compound & space group & theory & ZPVE [meV atom⁻¹] \\
\hline
Ga3CuSe2O11 & P1 & ML-r2SCAN meta-GGA & 72.1 \\